# Approximate values from a learned model for known or invented materials

With ML-r2SCAN, we obtain for Ga3Co2Au (space group P4/mmm, #123) a density of electronic states at εF of 0.303 per eV per atom.
Calculations on LaMn2Fe2P12 (space group Fm-3m, #225) with ML-r2SCAN yield a density of electronic states at εF of 0.241 per eV per atom.
With ML-r2SCAN, we obtain for Th2NiIr3Si4 (space group P-4m2, #115) a density of electronic states at εF of 0.507 per eV per atom.
Calculations on CoPd2Pt6 (space group Fmmm, #69) with ML-r2SCAN yield a density of electronic states at εF of 0.94 per eV per atom.
With ML-r2SCAN, we obtain for Hf4GaSi3Rh8 (space group Pmn21, #31) a density of electronic states at εF of 0.328 per eV per atom.
Calculations on BrIrFe6 (space group I4/mmm, #139) with ML-r2SCAN yield a density of electronic states at εF of 0.630 per eV per atom.
With ML-r2SCAN, we obtain for Ti2InPd (space group P4/mmm) a density of electronic states at εF of 0.616 per eV per atom.
With ML-r2SCAN, we obtain for Ca3Au2Ge3 (space group Pbcm, #57) a density of electronic states at εF of 0.310 per eV per atom.
Calculations on Ni5Pt6Zn (space group Immm) with ML-r2SCAN yield a density of electronic states at εF of 0.85 per eV per atom.
Calculations on Co4Au4Sb (space group I4/mmm, #139) with ML-r2SCAN yield a density of electronic states at εF of 0.399 per eV per atom.
With ML-r2SCAN, we obtain for Ti4Al3VFe2Rh2 (space group C2/m, #12) a density of electronic states at εF of 0.287 per eV per atom.
With ML-r2SCAN, we obtain for Ag5Ir4Au (space group P4/mmm) a density of electronic states at εF of 0.573 per eV per atom.
With ML-r2SCAN, we obtain for TaV2Fe2NiOsRh (space group P3m1, #156) a density of electronic states at εF of 0.710 per eV per atom.
Calculations on CaNPdGa2 (space group I-4m2, #119) with ML-r2SCAN yield a density of electronic states at εF of 0.301 per eV per atom.
Calculations on Ta4AlIn2Mo2Au27 (space group P4/mmm, #123) with ML-r2SCAN yield a density of electronic states at εF of 0.443 per eV per atom.
Calculations on ScTi5Ga2 (space group P-3, #147) with ML-r2SCAN yield a density of electronic states at εF of 0.72 per eV per atom.